Machine-learning estimates, not calculations

Al(111) (Fm$\bar{3}$m)/SrSnO$_{3}$(010) (Pnma) interface by estimated r²SCAN+rVV10 (remark: this method failed a lab check: work of separation) -> work of separation 2.26 J/m²
CoSn$_{2}$(110) (I4/mcm)/LiO(0001) (P6$_{3}$/mmc) interface by estimated r²SCAN+rVV10 (remark: this method failed a lab check: work of separation) -> work of separation 1.81 J/m²
Al(110) (Fm$\bar{3}$m)/AlAs(111)A (F$\bar{4}$3m) interface by estimated r²SCAN+rVV10 (remark: this method failed a lab check: work of separation) -> work of separation 1.26 J/m²
P63mc ZnO(11-20) on Cmc21 Ca3Ti2O7(110) by estimated r²SCAN+rVV10 -> work of separation 1.57 J/m²
ScAs(100) (Fm$\bar{3}$m)/GaAs(100) (F$\bar{4}$3m) interface by estimated r²SCAN+rVV10 (remark: this method failed a lab check: work of separation) -> work of separation 1.39 J/m²
P4/mmm MnGa(001) on Pm-3n Mo3Ga(100) by estimated r²SCAN+rVV10 -> work of separation 4.3 J/m²
P6/mmm SrPd5(10-10) on Pm-3m YbHg(100) by estimated r²SCAN+rVV10 -> work of separation 3.71 J/m²
Cu(100) (Fm$\bar{3}$m)/SrSnO$_{3}$(010) (Pnma) interface by estimated r²SCAN+rVV10 (remark: this method failed a lab check: work of separation) -> work of separation 1.76 J/m²
SnO$_{2}$(100) (P4$_{2}$/mnm)/BiTaO$_{4}$(110) (Pnna) interface by estimated r²SCAN+rVV10 -> work of separation 1.78 J/m²
Rh(111) bonded to berlinite-structured GaPO$_{4}$(01$\bar{1}$2) by estimated r²SCAN+rVV10 (remark: this method failed a lab check: a work of adhesion's change between two substrates) -> work of separation 1.18 J/m²
Pt(111) (Fm$\bar{3}$m)/Ti$_{3}$Se$_{4}$(10$\bar{1}$0) (P6$_{3}$/m) interface by estimated r²SCAN+rVV10 -> work of separation 2.43 J/m²
Pm-3m MgAu(111) on C2/m TiO(20-1) by estimated r²SCAN+rVV10 -> work of separation 1.98 J/m²